Machine-learning estimates for real and hypothetical materials (not calculations).

formula, symmetry, method, lowest photon energy with direct absorption coefficient α_dir ≥ 1 μm⁻¹ [eV]
NaGaCl2, Pnma, ML-r²SCAN+rVV10 shifted to the HSE06 gap, 3.8
AgMn(TeO4)(OH), P21/c, ML-r²SCAN+U shifted to the HSE06 gap, 3.0
triclinic C17H9ClO3, "P-1, no. 2", ML-r²SCAN+rVV10 shifted to the HSE06 gap, 3.3
triclinic Ba2MnVIn3WO12, "P1, no. 1", ML-r²SCAN+U shifted to the HSE06 gap, 2.6